# ML estimates

1. Be2 C2 Si1 (No. 73): ML-r2SCAN, quasi-harmonic to first order r²SCAN orientation-averaged coefficient of linear thermal expansion at 300 K 6 10⁻⁶/K